# A fitted model's guesses for real and hypothetical materials (not simulated directly)

ML-DFT-r2SCAN run on PdLu on top of a-HfO2, with 7 O/nm² at the interface (remark: a learned potential made the glass) finished: unrelaxed work of separation = 4.11 J/m²
ML-DFT-HSE06 run on Sr3Ge2B6O16 (P-1) finished: electronic permittivity = 2.81
ML-HSE06 + spin-orbit coupling run on Al0.625Ga0.375As0.0625Sb0.9375–Al0.25Ga0.75As0.375P0.625 heterointerface on In0.125Ga0.875As(001) (remark: this method failed a lab check) finished: hole barrier from the first layer into the second = 1.02 eV
ML-r²SCAN+rVV10 run on fcc Au(110) covered by fcc Pd(110) (remark: this method failed a lab check) finished: work of separation = 3.33 J/m²
ML-DFT-r2SCAN run on orthorhombic ordered LaMg12.5Zn0.5Sn5 (C222), (011)-oriented surface finished: work function = 3.72 eV
an ML model of a dielectric-dependent hybrid + spin-orbit coupling run on PbZrO3–CaHfO3 heterointerface on LaAl0.25Sc0.75O3(001) (remark: this method failed a lab check) finished: hole barrier from the first layer into the second = 1.20 eV
ML-r²SCAN+U+rVV10 run on triclinic MnTlLi2Cl6 (P-1) finished: mean electron effective mass = 2.16 electron masses
ML-r²SCAN+rVV10 run on orthorhombic SmKS2 (Pbam), T = 300 K finished: isotopically pure lattice thermal conductivity = 3.5 W/(m K)
ML-DFT-HSE06 run on Be6Sn3Ge3P8N4 (I-4), P vacancy (remark: further charges may be stable) finished: transition level above valence band (0/-1) = 1.12 eV
an ML model of a dielectric-dependent hybrid + spin-orbit coupling run on Ba0.5Sr0.5ZrO3/LaAl0.5Y0.5O3 on YSc0.25In0.75O3(001) (remark: this method failed a lab check) finished: hole barrier from the first layer into the second = -0.43 eV
ML-r²SCAN+rVV10 with HSE06 band edges run on LiAlO2(100)–In(101) interface finished: electron barrier = 2.12 eV
an ML model of a dielectric-dependent hybrid + spin-orbit coupling run on AgNbO3–SrSnxTi1−xO3 (x = 0.25) heterointerface on KNb0.25Sb0.75O3(001) (remark: this method failed a lab check) finished: electron barrier from the first layer into the second = 0.73 eV
ML-DFT-r2SCAN run on a-SiO2/a-HfO2 heterostructure with a ternary oxide interlayer of 75 cation% Ga and 25 cation% V (remark: a learned potential made the glass; this method failed a lab check; the HfO2 is largely crystalline) finished: threshold shift = 0.076 V
ML-DFT-r2SCAN run on pirquitasite (SnZnAg2S4) (I-4), T = 300 K finished: isotopically pure lattice thermal conductivity = 0.80 W/(m K)
ML-DFT-PBEsol run on trigonal Cu6Ga2Nb2Ba3S15 (P-3m1) finished: resistivity at 300 K = 123 μΩ cm
ML-DFT-HSE06 run on KGa(HPO3)2 (P63mc) finished: predicted band gap = 6.73 eV
ML-r²SCAN with HSE06 band edges run on cubic ordered AlAs0.25P0.75 (P-43m), arsenic antisite on the aluminum site (remark: further charges may be stable) finished: transition level above valence band (+1/0) = 1.33 eV
ML-DFT-HSE06 run on InHfAsO6 (P-31c), neutral O vacancy, O-rich finished: formation energy = 3.87 eV
ML-DFT-r2SCAN run on Sr3TeO4Br2 (Amm2), (111) surface, from the bulk band edges finished: ionization potential = 5.57 eV
ML-HSE06 + spin-orbit coupling run on In0.0625Al0.9375As0.6875Sb0.3125–In0.1875Al0.8125As0.8125Sb0.1875 heterointerface on CdS0.625Se0.375(110) (remark: this method failed a lab check) finished: hole barrier from the first layer into the second = 0.06 eV
ML-r²SCAN+rVV10 with HSE06 band edges run on trigonal CaI2(0001)/trigonal Ag2BaS2(0001) heterointerface finished: valence offset (film less substrate) = -1.87 eV
ML-DFT-HSE06 run on Ba6Hf3SnO14 (P31) finished: predicted band gap = 5.34 eV
ML-DFT-r2SCAN run on face-centered cubic Mg, B at infinite dilution finished: heat of solution from its element = 1.34 eV
ML-DFT-HSE06 run on rhombohedral InScSe2 (R3m), scandium interstitial (remark: further charges may be stable) finished: transition level above valence band (0/-1) = 0.48 eV